Surrogate-model predictions

a La(111) coating on Ti5Si3(10−10) was studied in ML-estimated r2SCAN+rVV10 (remark: this method has passed no lab check, and failed one on pairs that react), where its work of separation equals 2.7 J/m2. C2/m Nb2Se(001) on C2/c Ta6S(001) was studied in ML-estimated r2SCAN+rVV10, where its work of separation equals 2.76 J/m2. Within ML-estimated r2SCAN+rVV10, the Nb3S4(10-10)/HfSiS(001) interface is found to have a work of separation of 1.06 J/m2. the Co2AlSi2(0001)/Ag2MoO4(111) interface was studied in ML-estimated r2SCAN+rVV10 (remark: this method failed a lab check: work of separation), where its work of separation equals 1.28 J/m2. Within ML-estimated r2SCAN+rVV10, the rhombohedral Al2O3(0001)/RbHoS2(0001) interface is found to have a work of separation of 0.47 J/m2. Im-3m W(111) on Pa-3 PdSb2(111) was studied in ML-estimated r2SCAN+rVV10, where its work of separation equals 4.13 J/m2. Within ML-estimated r2SCAN+rVV10, Ibam V6Si5(110) on Fm-3m NaI(100) (remark: this method failed a lab check: work of separation) is found to have a work of separation of 0.37 J/m2. Within ML-estimated r2SCAN+rVV10, Pm-3n W(100) on Pbcn BiVO4(010) (remark: this method failed a lab check: work of separation) is found to have a work of separation of 2.64 J/m2. Within ML-estimated r2SCAN+rVV10, the LaPt2(110)/TiSb2(101) interface is found to have a work of separation of 2.35 J/m2. Pm-3m PrCd(100) on I4/mmm Gd2BiO2(001) was studied in ML-estimated r2SCAN+rVV10, where its work of separation equals 2.94 J/m2. I4/mmm K2HgO2(001) on Pnma Ca2GeO4(010) was studied in ML-estimated r2SCAN+rVV10, where its work of separation equals 0.84 J/m2. Within ML-estimated r2SCAN+rVV10, a Fe(110) coating on HfSi(210) (remark: this method has passed no lab check, and failed one on pairs that react) is found to have a work of separation of 3.88 J/m2. the CrO2(110)/GdVO4(100) interface was studied in ML-estimated r2SCAN+rVV10 (remark: this method failed a lab check: work of separation), where its work of separation equals 1.48 J/m2. the Ar(100)/GeSe(001) interface was studied in ML-estimated r2SCAN+rVV10, where its work of separation equals 0.15 J/m2. P63/mmc CuS(0001) on Pnma SrIn2O4(001) was studied in ML-estimated r2SCAN+rVV10 (remark: this method failed a lab check: work of separation), where its work of separation equals 0.97 J/m2. the Li(110)/Ba2ZnO3(001) interface was studied in ML-estimated r2SCAN+rVV10 (remark: this method failed a lab check: work of separation), where its work of separation equals 1.05 J/m2. Im-3m Na(100) on P63/m Si3N4(11-20) was studied in ML-estimated r2SCAN+rVV10 (remark: this method failed a lab check: work of separation), where its work of separation equals 2.26 J/m2. the Nb3B4(001)/Ti5Si3(10-11) interface was studied in ML-estimated r2SCAN+rVV10, where its work of separation equals 4.68 J/m2. the KYS2(10-14)/Ba3TiS5(001) interface was studied in ML-estimated r2SCAN+rVV10, where its work of separation equals 0.72 J/m2. Within ML-estimated r2SCAN+rVV10, the Al(111)/PbS(110) interface (remark: this method failed a lab check: work of separation) is found to have a work of separation of 0.88 J/m2. Fm-3m YH2(110) on P6/mmm NdGa2(0001) was studied in ML-estimated r2SCAN+rVV10, where its work of separation equals 1.87 J/m2. Within ML-estimated r2SCAN+rVV10, Fm-3m NbC(100) on R-3m NaRhO2(10-14) (remark: this method failed a lab check: work of separation) is found to have a work of separation of 2.61 J/m2. Within ML-estimated r2SCAN+rVV10, the Rh(110)/tetragonal PbTiO3(100) interface (remark: this method failed a lab check: work of separation) is found to have a work of separation of 2.07 J/m2. P63/mmc Cr2AlC(0001) on Fm-3m ScSe(100) was studied in ML-estimated r2SCAN+rVV10, where its work of separation equals 2.29 J/m2. the Ga2Se3(010)/TiNb3O6(10-11) interface was studied in ML-estimated r2SCAN+rVV10, where its work of separation equals 0.96 J/m2. Within ML-estimated r2SCAN+rVV10, R-3m PdCoO2(0001) on P63/mmc Pt2B(0001) is found to have a work of separation of 4.35 J/m2. Within ML-estimated r2SCAN+rVV10, a Na(110) coating on Nb2O5(110) (remark: this method failed a lab check: a work of adhesion's change between two substrates) is found to have a work of separation of 1.41 J/m2. Within ML-estimated r2SCAN+rVV10, the trigonal SiO2(10-11)/LiCoO2(0001) interface is found to have a work of separation of 1.17 J/m2. Fd-3m NdPt2(110) on P-4m2 Si3Ge(112) [diamond structure (110)] was studied in ML-estimated r2SCAN+rVV10 (remark: this method failed a lab check: work of separation), where its work of separation equals 3.26 J/m2. the Bi2O2Se(101)/TiO2(110) (P4_2/mnm) interface was studied in ML-estimated r2SCAN+rVV10, where its work of separation equals 0.46 J/m2. Within ML-estimated r2SCAN+rVV10, the Nb2GaC(0001)/HoTl(100) interface is found to have a work of separation of 3.5 J/m2. Within ML-estimated r2SCAN+rVV10, the Hf(10-11)/PbSe(110) interface (remark: this method failed a lab check: work of separation) is found to have a work of separation of 2.18 J/m2.